# Output of a DFT surrogate for possibly hypothetical materials (not calculations)

* Sr2AlSbSe5 (space group Cmc21): ML-r²SCAN+rVV10 shifted to the HSE06 gap refractive index at long wavelengths 2.8
* Br1 Cu3 O9 Rb1 S2 (space group Pnma, No. 62): ML-r²SCAN shifted to the HSE06 gap refractive index at long wavelengths 1.8
* Al2 Fe1 O9 Rh3 (space group P6₃/mmc, No. 194): ML-r²SCAN+U shifted to the HSE06 gap refractive index at long wavelengths 2.4
* Ba6ScSnSbS11 (space group Pmc21): ML-r²SCAN+rVV10 shifted to the HSE06 gap refractive index at long wavelengths 2.5
* F4 O1 Ra1 (space group P6₃/m, No. 176): ML-r²SCAN+rVV10 shifted to the HSE06 gap refractive index at long wavelengths 1.8
* Br6 K2 Pb1 Tl2 (space group C2/m, No. 12): ML-r²SCAN+rVV10 shifted to the HSE06 gap refractive index at long wavelengths 2.0
* Ga1 Nd1 O6 W1 (space group C2, No. 5): ML-r²SCAN+U shifted to the HSE06 gap refractive index at long wavelengths 2.1
* Al1 As2 K1 Zn1 (space group P3m1, No. 156): ML-r²SCAN+rVV10 shifted to the HSE06 gap refractive index at long wavelengths 2.9
* Ag2 Cd1 F8 Hg1 (space group F222, No. 22): ML-r²SCAN shifted to the HSE06 gap refractive index at long wavelengths 1.8
* Cl7 Cs1 Ti2 (space group P2/c, No. 13): ML-r²SCAN+U+rVV10 shifted to the HSE06 gap refractive index at long wavelengths 1.9
* Al1 O12 Sr4 V3 (space group I4/mmm, No. 139): ML-r²SCAN+U shifted to the HSE06 gap refractive index at long wavelengths 2.3
* CuC₃H₆S₃I (space group P1̄, No. 2): ML-r²SCAN+rVV10 shifted to the HSE06 gap refractive index at long wavelengths 2.1